Calculated results with some random noise added

* orthorhombic Si2N2O, interstitial Zn diffusion, neutral charge state: approximate DFT (r2SCAN) migration barrier (along [0 0 1]) 0.08 eV
* rock salt MgO, interstitial Zn diffusion, neutral charge state: approximate hybrid DFT (HSE06) migration barrier (in all three dimensions) 0.77 eV
* GeO2 (P42/mnm), Mg migration by the interstitial mechanism, rutile, charge +2: approximate DFT (r2SCAN) migration barrier (along [0 0 1]) 0.47 eV
* tetragonal SrTiO3, diffusion of O-site S via O vacancies, 2+ charge state: approximate DFT (r2SCAN) migration barrier (in all three dimensions) 1.07 eV